Values estimated by a neural network for known or invented materials (not simulated directly).

Formula	Space group	Theory	Phonon contribution to the Helmholtz free energy (T = 600 K) [meV/atom]
FeAl$_2$Te$_4$	I$\bar{4}$2m	ML-r2SCAN+rVV10	-181
CdCrO$_6$	R$\bar{3}$	ML-r2SCAN+U	-66
Mg$_2$CaRuO$_6$	Pm	ML-DFT-r2SCAN	-35
Cd$_2$BiVO$_6$	Cmc2$_1$	ML-DFT-r2SCAN	-88
Al$_2$CO$_4$(OH)$_2$	C2/c	ML-DFT-r2SCAN	81
LiSrTeI	R$\bar{3}$m	ML-r2SCAN+rVV10	-214
Ca5Se4O	Immm	ML-r2SCAN+rVV10	-148
Ni$_2$GeO$_4$	Pnma	ML-r2SCAN+U	-33
CoIr$_2$Se$_4$	Fd$\bar{3}$m	ML-DFT-r2SCAN	-145
Ti$_4$FeRh$_3$	P4/mmm	ML-DFT-r2SCAN	-140
Cs4RbKSb2	P-6m2	ML-r2SCAN+rVV10	-310
ZnF$_2$	P$\bar{1}$	ML-DFT-r2SCAN	-98
BP	F-43m	ML-DFT-r2SCAN	41
KSr$_4$As$_3$O	I4/mcm	ML-r2SCAN+rVV10	-184
Mg3P2O6	Pbam	ML-DFT-r2SCAN	-9
Ag$_4$PtO$_4$	P$\bar{1}$	ML-DFT-r2SCAN	-130